A fitted model's guesses (not first-principles results).

formula	space group	theory	d ln μ/d ln V of the magnetic moment μ
NbFe$_{4}$	I4/m	ML-DFT-r2SCAN	0.96
Zr$_{2}$TiAl$_{4}$Fe$_{4}$W	F-43m	ML-DFT-r2SCAN	2.35
Ba$_{2}$V$_{9}$Te$_{9}$	C2/m	ML-DFT-r2SCAN	0.75
Fr3Co2HgI9	P1	ML-r2SCAN+U+rVV10	0.06
CaTa5NbCoNi4	P4mm	ML-DFT-r2SCAN	2.17
V(AsF$_{3}$)$_{2}$(AsF$_{6}$)$_{2}$	P2$_{1}$/c	ML-r2SCAN+U+rVV10	-0.02
ScAlV$_{2}$O$_{6}$	P1	ML-r2SCAN+U	0.21
Mn$_{2}$Al$_{9}$Ir	I4cm	ML-DFT-r2SCAN	2.78
Ti2PtCu3	Cmmm	ML-DFT-r2SCAN	1.30
CoGeBi$_{3}$Sb$_{3}$O$_{14}$	P-1	ML-r2SCAN+U	0.04
CuScFe$_{2}$Ge$_{4}$	Amm2	ML-DFT-r2SCAN	2.04
Fe$_{3}$(BiO$_{4}$)$_{2}$(O$_{2}$)$_{4}$	P-1	ML-r2SCAN+U	0.10
S$_{4}$MnBi	C2/c	ML-DFT-r2SCAN	0.43
ZnCoO2	P21/m	ML-r2SCAN+U	0.09
Cu$_{2}$MnSnTe$_{2}$S$_{2}$	C2	ML-DFT-r2SCAN	0.15
MnPdIr$_{2}$	P4/mmm	ML-DFT-r2SCAN	0.87